Machine-learning estimates, not calculations

We ran ML-estimated r2SCAN meta-GGA on vanadium hopping between interstitial positions in ordered Si$_{0.5}$Ge$_{0.5}$ (F$\bar{4}$3m, no. 216) (ordered zinc-blende, q = +2) and found that its migration barrier is 1.45 eV.
We ran ML-estimated r2SCAN on Mn(i) in charge state 0 in germanium and found that its migration enthalpy is 0.33 eV.
When interstitial Sc diffusion in SnO2 (P42/mnm) (rutile, charge +3) is calculated with surrogate r2SCAN, the migration barrier is 0.58 eV.
We ran ML-estimated HSE06 on the +1 state of Ru on interstitial sites in ZnSe (F-43m) (zinc-blende) and found that its kinetic barrier to long-range diffusion is 0.71 eV.
When Lu(i) in charge state +3 in GaP (zinc-blende) is calculated with ML-estimated r2SCAN, the migration barrier is 1.96 eV.
We ran estimated r2SCAN on Si-site Bi with an adjacent Si vacancy [0] in 4H-SiC and found that its rate-limiting migration barrier is 5.19 eV.
When migration of interstitial tellurium in Y2O3 (Ia-3) (bixbyite, charge 0) is calculated with ML-estimated r2SCAN, the migration barrier is 1.08 eV.
When interstitial hydrogen diffusion in LiTaO3 (R3c) (rhombohedral, charge -1) is calculated with ML-r2SCAN, the kinetic barrier to long-range diffusion is 0.92 eV.
We ran surrogate r2SCAN on S on interstitial sites, q = 0 in CaF2 (fluorite-type) and found that its energy barrier for diffusion (excluding formation) is 0.57 eV.
We ran ML-predicted r2SCAN on Fe_Hf + V_Hf complex [0] in polar orthorhombic HfO2 and found that its migration barrier is 2.74 eV.
When the Lu_Ga–V_Ga complex carrying total charge -3 in β-Ga2O3 is calculated with ML-predicted r2SCAN, the migration barrier is 2.08 eV.
When W on In moving with a neighbouring V_In in the 0 charge state in InP (zinc-blende) is calculated with ML-HSE06, the kinetic barrier to long-range diffusion is 2.22 eV.